These calculated values have been blurred a little, so none is exact.

Going by approximate r2SCAN, the partition energy (inside In0.5Ga0.5As less inside InP) for a substitutional O impurity (As or P site) at the In0.5Ga0.5As/InP(001) interface (1.43 x 10^14 cm^-2) should be 0.32 eV.
For the Ge/Si(111) heterostructure with an interfacial Ge or Si atom replaced by P (1.95 x 10^14 cm^-2), the partition energy (inside Ge less inside Si) expected from approximate HSE06 is 0.40 eV.
If approximate r2SCAN is used for a substitutional Zn impurity (Ga or In site) at the In0.25Ga0.75N/GaN(0001) interface (2.85 x 10^14 cm^-2), the resulting partition energy (inside In0.25Ga0.75N less inside GaN) is -0.22 eV.
What does approximate HSE06 give for the partition energy (inside In0.25Ga0.75As less inside GaAs) of an interstitial hydrogen atom at the interface of In0.25Ga0.75As grown on (001)-oriented GaAs (1.56 x 10^14 cm^-2)? about -0.1 eV.
The approximate HSE06 partition energy (inside Ge less inside Si0.25Ge0.75) for the Ge/Si0.25Ge0.75(001) heterojunction with an interfacial Ge or Si atom replaced by Tl (1.59 x 10^14 cm^-2) (remark: the alloy is an ordered stand-in) is about -0.17 eV.
Checked the approximate r2SCAN partition energy (inside Si0.75Ge0.25 less inside Si) for the oxygen interstitial defect at the interface formed by Si0.75Ge0.25 on the (001) face of silicon (1.69 x 10^14 cm^-2) (remark: the alloy is an ordered stand-in; a nearly equal site gives another shift) and got about -0.1 eV.
What does approximate r2SCAN give for the partition energy (inside Ge less inside Si) of F in an interfacial interstitial site of the Ge-on-Si(001) heterostructure (1.69 x 10^14 cm^-2)? -0.06 eV.
Note on the lithium interstitial defect at the interface formed by GaP on the (001) face of silicon (1.69 x 10^14 cm^-2): partition energy (inside GaP less inside Si) with approximate r2SCAN is about 0.35 eV.
For an interstitial chlorine atom at the interface of AlN grown on (0001)-oriented GaN (2.85 x 10^14 cm^-2), the partition energy (inside AlN less inside GaN) expected from approximate r2SCAN is 0.38 eV.
